Estimates for ideal, clean interfaces

{"compound": "P4/mmm CoPt(001) on Pbcn Rh2S3(100)", "method": "surrogate r2SCAN+rVV10", "remark": "this method failed a lab check: work of separation", "work of separation [J/m^2]": 2.74}
{"compound": "film of orthorhombic copper monotelluride (001) on orthorhombic yttrium orthoaluminate (100)", "method": "surrogate r2SCAN+rVV10", "remark": "this method failed a lab check: work of separation", "work of separation [J/m^2]": 0.37}
{"compound": "Pnma PdSi(011) on P6/mmm LaCu2(0001)", "method": "surrogate r2SCAN+rVV10", "work of separation [J/m^2]": 2.73}
{"compound": "P63/mmc TaS2(0001) on R-3m NaHoS2(0001)", "method": "surrogate r2SCAN+rVV10", "remark": "this method failed a lab check: work of separation", "work of separation [J/m^2]": 0.38}
{"compound": "Al3Sc(111) bonded to sodium fluoride (001) (rock salt type)", "method": "surrogate r2SCAN+rVV10", "remark": "this method failed a lab check: a work of adhesion's change between two substrates", "work of separation [J/m^2]": 0.39}
{"compound": "film of hexagonal scandium diboride (10-11) on cubic rubidium chloride (100)", "method": "surrogate r2SCAN+rVV10", "remark": "this method failed a lab check: work of separation", "work of separation [J/m^2]": 0.64}
{"compound": "R-3m TlBiS2(10-14) on Pm-3m CsAu(100)", "method": "surrogate r2SCAN+rVV10", "work of separation [J/m^2]": 0.57}
{"compound": "film of tetragonal V3S(101) on orthorhombic Cr3C(010)", "method": "surrogate r2SCAN+rVV10", "work of separation [J/m^2]": 5.18}